At the ML-HSE06 level, the LiZn$_2$InS$_4$ (101) surface (space group #121) (from the bulk band edges) shows an ionization potential of 6.87 eV.